Surrogate-model predictions for materials that may not exist

BaCuGe2O6 in No. 142 was studied in ML-DFT-r2SCAN, where its mh* equals 16.4 mₑ.
O_{Ge} in Gd2MgGeO6 in No. 12 was studied in ML-DD-RSH-CAM (remark: further charges may be stable), where its ε(+/0) − Ev equals 2.16 eV.
The Li–Er antisite pair in LiErO2 in No. 141 (charge: 0) was studied in ML-DFT-r2SCAN, where its swap energy ΔE_swap for two nearby atoms equals 1.35 eV.
NbNi2Al3 in No. 123 was studied in ML-DFT-r2SCAN, where its formation energy per atom equals -0.58 eV per atom.
Within ML-DFT-r2SCAN, a-La24.5Hf9.7Si8O28.9N28.9 (remark: a learned potential made the glass) is found to have a DC dielectric constant of 23.9.
Within ML-r2SCAN+U, MgNiGe2O6 in No. 15 (remark: without LO-TO splitting) is found to have a top zone-centre optical mode of 848 cm-1.
Within ML-r2SCAN with HSE06 band edges, the ScNi5/SiGe(110) interface (remark: this method failed a lab check) is found to have an electron barrier height of 0.62 eV.
The (120) surface of Fe3CuAl4 in No. 1 was studied in an ML model of the study of adsorption in HSE06+D4 (starting from r2SCAN's structures), where its HSE06-D4 adsorption energy of OH equals -1.20 eV.